Estimates for ideal, clean interfaces

I4/mmm Y2BiO2(101) on Fm-3m Au(111) by ML-estimated r²SCAN+rVV10 -> W_sep 1.28 J/m2
tetragonal Ir3Si(101)/tetragonal MgF2(101) interface by ML-estimated r²SCAN+rVV10 (remark: this method failed a lab check: work of separation) -> W_sep 0.71 J/m2
P21/c Co2Al9(001) on Fm-3m CoO(100) by ML-estimated r²SCAN+rVV10 (remark: this method failed a lab check: work of separation) -> W_sep 1.55 J/m2
δ-NbN(100)/antifluorite Rh2P(110) interface by ML-estimated r²SCAN+rVV10 -> W_sep 2.52 J/m2
antifluorite Ir2P(100)/tetragonal YSi2(101) interface by ML-estimated r²SCAN+rVV10 -> W_sep 5.21 J/m2
R-3c InF3(01-12) on Fm-3m RbI(110) by ML-estimated r²SCAN+rVV10 -> W_sep 0.65 J/m2
half-Heusler YNiSb(110)/cubic SiGe(110) interface by ML-estimated r²SCAN+rVV10 -> W_sep 2.1 J/m2
TaN(11-20) [P-62m]/D0a TaNi3(010) interface by ML-estimated r²SCAN+rVV10 -> W_sep 3.56 J/m2
trigonal Zr5Te6(10-10)/trigonal Nd2O2S(0001) interface by ML-estimated r²SCAN+rVV10 (remark: this method failed a lab check: work of separation) -> W_sep 0.82 J/m2
Im-3m V(100) on I-42d MgGeP2(100) by ML-estimated r²SCAN+rVV10 (remark: this method failed a lab check: work of separation) -> W_sep 3.56 J/m2
CsCl-type SmRh(100)/tetragonal AgYTe2(001) interface by ML-estimated r²SCAN+rVV10 (remark: this method failed a lab check: work of separation) -> W_sep 1.92 J/m2
hexagonal Ti(10-10)/orthorhombic AgCu2PS4(010) interface by ML-estimated r²SCAN+rVV10 (remark: this method failed a lab check: work of separation) -> W_sep 3.69 J/m2
hexagonal Cd(0001)/rhombohedral ZnGeO3(0001) interface by ML-estimated r²SCAN+rVV10 (remark: this method failed a lab check: work of separation) -> W_sep 0.78 J/m2
cubic Cu3NbS4(100)/orthorhombic Bi2TeO6(010) interface by ML-estimated r²SCAN+rVV10 -> W_sep 0.77 J/m2
tetragonal SnO2(100)/perovskite YScO3(001) interface by ML-estimated r²SCAN+rVV10 -> W_sep 2.99 J/m2
β-Mo2N(001)/cubic KBr(100) interface by ML-estimated r²SCAN+rVV10 (remark: this method failed a lab check: work of separation) -> W_sep 0.43 J/m2
rhombohedral LaCuO3(01-12)/hexagonal Be(0001) interface by ML-estimated r²SCAN+rVV10 -> W_sep 6.82 J/m2
P63/mmc Re(10-10) on P-3m1 BaMg2P2(10-11) by ML-estimated r²SCAN+rVV10 (remark: this method failed a lab check: work of separation) -> W_sep 1.95 J/m2
tetragonal MoO2(100)/MoSi2-type TaNi2(001) interface by ML-estimated r²SCAN+rVV10 -> W_sep 2.21 J/m2
cubic YbHg(110)/tetragonal Pr2O2Te(103) interface by ML-estimated r²SCAN+rVV10 (remark: this method failed a lab check: work of separation) -> W_sep 1.17 J/m2
orthorhombic PtGe2(010)/hexagonal MoN(10-10) interface by ML-estimated r²SCAN+rVV10 -> W_sep 2.64 J/m2
Pm-3m HoHg(110) on I4/mcm Nb5Ge3(110) by ML-estimated r²SCAN+rVV10 -> W_sep 2.92 J/m2
tetragonal MoSi2(110)/orthorhombic Pd3Te2(110) interface by ML-estimated r²SCAN+rVV10 -> W_sep 2.59 J/m2
rutile RuO2(100)/cubic PdCu3(110) interface by ML-estimated r²SCAN+rVV10 -> W_sep 1.98 J/m2
rhombohedral LaCuO3(11-20)/cubic YIr2(100) interface by ML-estimated r²SCAN+rVV10 -> W_sep 3.3 J/m2
D03 Fe3Si(100)/tetragonal Sr2ZnN2(001) interface by ML-estimated r²SCAN+rVV10 (remark: this method failed a lab check: work of separation) -> W_sep 2.15 J/m2
cubic ZrO2(111)/rhombohedral GaF3(11-20) interface by ML-estimated r²SCAN+rVV10 -> W_sep 1.24 J/m2
orthorhombic HfSi(210)/orthorhombic Sr2Sn(100) interface by ML-estimated r²SCAN+rVV10 (remark: this method failed a lab check: work of separation) -> W_sep 1.21 J/m2
Fd-3m Ge(110) on P3121 BeF2(01-11) by ML-estimated r²SCAN+rVV10 -> W_sep 0.6 J/m2
tetragonal WSi2(110)/tetragonal AgGaS2(110) interface by ML-estimated r²SCAN+rVV10 (remark: this method failed a lab check: work of separation) -> W_sep 1.36 J/m2
CsCl-type NdZn(110)/cubic KZnF3(110) interface by ML-estimated r²SCAN+rVV10 (remark: this method failed a lab check: work of separation) -> W_sep 1.36 J/m2
A15 Nb3Te(100)/cubic AlAs(100) interface by ML-estimated r²SCAN+rVV10 (remark: this method failed a lab check: work of separation) -> W_sep 2.43 J/m2